ML-r2SCAN predicts that an amorphous SiO2/HfO2 gate stack with 3.6×10¹⁴ cations/cm² in its YO_x dipole layer (remark: a learned potential made the glass; this method failed a lab check; the HfO2 is largely crystalline) has a threshold shift of -0.389 V.

ML-r2SCAN gives amorphous SiO2/HfO2 with a mixed-oxide dipole layer (75% Th, 25% Ta) (remark: a learned potential made the glass; this method failed a lab check; the HfO2 is largely crystalline) a threshold shift of -0.331 V.

ML-r2SCAN predicts that a-SiO2/a-HfO2 (oxide layer: 50% Al + 50% V, 10.9×10¹⁴ cations/cm²) (remark: a learned potential made the glass; this method failed a lab check; the HfO2 is largely crystalline) has a threshold shift of 0.029 V.

ML-r2SCAN gives an amorphous SiO2/HfO2 gate stack with 10.9×10¹⁴ cations/cm² in its PaO_x dipole layer (remark: a learned potential made the glass; this method failed a lab check; the HfO2 is largely crystalline) a threshold shift of -0.213 V.